Estimated by a model fitted to DFT

Within estimated r2SCAN+rVV10, beryllium sulfide (100) on tellurium dioxide (100) is found to have an ideal work of separation of 1.2 J/m².
Within estimated r2SCAN+rVV10, potassium aurate (011) on strontium yttrium oxide (100) is found to have an ideal work of separation of 0.71 J/m².
Within estimated r2SCAN+rVV10, Pmmn Cu3Al(100) on P-421m BaS3(100) (remark: this method failed a lab check: work of separation) is found to have an ideal work of separation of 1.54 J/m².
Within estimated r2SCAN+rVV10, tantalum digermanide (10-10) on barium orthostannate (001) (remark: this method failed a lab check: work of separation) is found to have an ideal work of separation of 1.65 J/m².
Within estimated r2SCAN+rVV10, magnesium silicon nitride (120) on zinc rhodium oxide (111) is found to have an ideal work of separation of 2.89 J/m².
Within estimated r2SCAN+rVV10, platinum(111) on Ti₃AlC(100) is found to have an ideal work of separation of 5.33 J/m².
P63/mcm Zr5Ge3(10-10) on F-43m AlAs(110) was studied in estimated r2SCAN+rVV10 (remark: this method failed a lab check: work of separation), where its ideal work of separation equals 2.39 J/m².
Within estimated r2SCAN+rVV10, Pm-3m Cu3Au(111) on P-3m1 ZrTe2(0001) is found to have an ideal work of separation of 0.96 J/m².
Within estimated r2SCAN+rVV10, CaZnF₄(001) on Ag₂BaSnSe₄(001) is found to have an ideal work of separation of 0.5 J/m².
PdCoO₂(01-15) on palladium diarsenide (111) was studied in estimated r2SCAN+rVV10, where its ideal work of separation equals 2.52 J/m².
cadmium telluride (110) on BeO₂H₂(001) was studied in estimated r2SCAN+rVV10, where its ideal work of separation equals 0.35 J/m².
Within estimated r2SCAN+rVV10, Ta₂Ni(101) on Ba₂PCl(0001) (remark: this method failed a lab check: work of separation) is found to have an ideal work of separation of 0.83 J/m².